ML estimates for possibly hypothetical materials:

With ML-HSE06+SOC, we obtain for the ZnxMg1−xS (x = 0.4375)–zinc selenide heterointerface grown on GaAs(001) (remark: this method failed a lab check) an electron barrier from the first layer into the second of -0.35 eV.